Machine-learning estimates, not calculations

[ML-estimated r²SCAN+rVV10] Ba3SiO5(001) (I4/mcm)/HfZrO4(001) (P21) [ferroelectric hafnia (100)] interface: work of interfacial separation = 1.39 J/m^2
[ML-estimated r²SCAN+rVV10] Ta(110) (Im-3m)/HfMo2(110) (Fd-3m) interface: work of interfacial separation = 4.61 J/m^2
[ML-estimated r²SCAN+rVV10] CaI2(0001) (P-3m1)/AlTaO4(001) (Pbcn) interface: work of interfacial separation = 0.24 J/m^2
[ML-estimated r²SCAN+rVV10] TaB2(10-12) (P6/mmm)/HgCdTe2(112) (P-4m2) [zincblende (110)] interface (remark: this method failed a lab check: work of separation): work of interfacial separation = 2 J/m^2
[ML-estimated r²SCAN+rVV10] Fm-3m Co(100) on P-31m Li2ZrF6(10-11) (remark: this method failed a lab check: work of separation): work of interfacial separation = 0.23 J/m^2
[ML-estimated r²SCAN+rVV10] InBi(001) (P4/nmm)/MgPd(110) (Pm-3m) interface: work of interfacial separation = 1.04 J/m^2
[ML-estimated r²SCAN+rVV10] film of Cu3Au(111) on SiO2(101) (α-cristobalite structure) (remark: this method failed a lab check: a work of adhesion's change between two substrates): work of separation (WoS) = 0.3 J/m^2
[ML-estimated r²SCAN+rVV10] film of Co(0001) on Si-terminated RuSi(111) (caesium chloride structure) (remark: this method has passed no lab check, and failed one on pairs that react): work of separation (WoS) = 3.77 J/m^2
[ML-estimated r²SCAN+rVV10] PtIn2(111) (Fm-3m)/NiAs(10-10) (P63/mmc) interface: work of interfacial separation = 1.36 J/m^2
[ML-estimated r²SCAN+rVV10] WC(10-10) (P-6m2)/Al4CO4(010) (Cmc21) interface (remark: this method failed a lab check: work of separation): work of interfacial separation = 1.48 J/m^2
[ML-estimated r²SCAN+rVV10] Pd2Ge(10-10) (P-62m)/TiAl3(101) (I4/mmm) interface: work of interfacial separation = 3.47 J/m^2
[ML-estimated r²SCAN+rVV10] V3Si(100) (Pm-3n)/TiH2(112) (I4/mmm) interface: work of interfacial separation = 3.97 J/m^2
[ML-estimated r²SCAN+rVV10] CaGeN2(001) (I-42d)/BaWO4(001) (I41/a) interface: work of interfacial separation = 1.2 J/m^2
[ML-estimated r²SCAN+rVV10] MoP(10-10) (P-6m2)/SnO2(110) (P42/mnm) interface (remark: this method failed a lab check: work of separation): work of interfacial separation = 1.9 J/m^2
[ML-estimated r²SCAN+rVV10] film of Ta(110) on LaInO3(010) (orthorhombic perovskite structure) (remark: this method failed a lab check: a work of adhesion's change between two substrates): work of separation (WoS) = 3.58 J/m^2
[ML-estimated r²SCAN+rVV10] Ia-3 La2O3(110) on P-3m1 BaMg2Bi2(10-11): work of interfacial separation = 1 J/m^2